Estimates, from a fitted model

# ML-estimated isotropic shear modulus [gigapascals]; ML-estimated highest phonon frequency [meV]; ML-estimated formation enthalpy [eV per atom]
intermetallic Cr2InFe 58, 32.9, 0.05
Ta2Sr0.99Ba0.01O6 (tantalum strontium barium oxide) 82, 113, -3.2
AlSe (aluminum monoselenide) 18.1, 55.1, -1.0
GeNSc 74, 76.3, -1.2
Nd6Te10Zn 26.4, 22.0, -1.6
GePd2Ta3 82, 33.8, -0.38
intermetallic La0.98Cu0.02 13.4, 15.1, -0.03
NiN (nickel mononitride) 92, 69.1, 0.13